{"formula": "ZrNF (zirconium nitride fluoride)", "sg": "No. 166", "case": "at 300 K", "xc": "ML-r²SCAN", "isotopically pure lattice thermal conductivity [W/(m K)]": 7.9}
{"formula": "C18H10Ca2CoO14", "sg": "No. 2", "xc": "ML-r2SCAN+rVV10 and HSE06", "static permittivity": 5.04}
{"formula": "potassium aluminum sulfide (KAl5S8)", "sg": "No. 12", "case": "K–S antisite pair, charge: 0", "xc": "ML-r2SCAN+rVV10", "energy to exchange two nearby atoms [eV]": 5.46}
{"formula": "SrZnTi2O6", "sg": "C2/c", "xc": "ML-r²SCAN", "static permittivity": 11.9}
{"formula": "HfO2(001) (tetragonal zirconia structure) covered by Cu3Au(111)", "xc": "ML-r2SCAN+rVV10 with HSE06 band edges", "electron barrier [eV]": 1.81}
{"formula": "amorphous Ga0.35Se0.35Sb0.24Te0.06", "xc": "ML-r2SCAN+rVV10", "remark": "a learned potential made the glass", "Young's modulus [GPa]": 39.2}
{"formula": "VSn2GeSbPb3O13", "sg": "No. 2", "xc": "ML-r²SCAN", "remark": "without LO-TO splitting", "top optical phonon [cm⁻¹]": 817}
{"formula": "Mn2Zn2SnGeS8", "sg": "No. 74", "xc": "ML-r2SCAN+rVV10", "bulk modulus [GPa]": 80}
{"formula": "HfZr3Zn4In4N12", "sg": "No. 2", "xc": "ML-r²SCAN", "hole mass [m_e]": 1.16}
{"formula": "Hf3AlPt", "sg": "Cmcm", "case": "Al and Hf on each other's sites, charge: 0", "xc": "ML-r²SCAN", "energy to exchange two nearby atoms [eV]": 1.58}
{"formula": "Ti2Pd on a BAs(001) substrate", "xc": "ML-r2SCAN with HSE06 band edges", "remark": "this method failed a lab check", "electron barrier [eV]": 0.99}
{"formula": "Sc4ZrGa5 intermetallic", "sg": "No. 123", "xc": "ML-r²SCAN", "plasma frequency [eV]": 3.45}
{"formula": "Ca3Mg3Te2O12", "sg": "Ia-3d", "case": "O vacancy, in the growth that favours it most", "xc": "ML-r2SCAN with HSE06 band edges", "remark": "further charges may be stable", "formation energy with Fermi level in mid gap [eV]": 1.85}
{"formula": "niobium palladium antimonide (NbPd6Sb)", "sg": "No. 123", "xc": "ML-r²SCAN", "estimated band gap [eV]": 0.00}
{"formula": "HoVY4 intermetallic", "sg": "No. 38", "xc": "ML-r²SCAN", "resistivity at 300 K [μΩ cm]": 153}
{"formula": "Cs2Sr(SeO3)2", "sg": "R-3m", "case": "Ta on Se's site", "xc": "ML-r2SCAN with HSE06 band edges", "remark": "further charges may be stable", "transition level above valence band (+1/0) [eV]": 3.62}